Estimates for ideal, clean interfaces

| compound | functional | remark | work of separation per unit area [J/m^2] |
|---|---|---|---|
| K (111) (Im-3m)/W (111) (Im-3m) interface | ML-predicted r2SCAN+rVV10 | - | 1.28 |
| LiO (0001) (P63/mmc)/InNbO4 (010) (P2/c) interface | ML-predicted r2SCAN+rVV10 | - | 0.91 |
| La (0001) (P63/mmc)/ZrSi (111) (Cmcm) interface | ML-predicted r2SCAN+rVV10 | - | 2.39 |
| TaTe2 (20-1) (C2/m)/PbSe (110) (Fm-3m) interface | ML-predicted r2SCAN+rVV10 | this method failed a lab check: work of separation | 0.44 |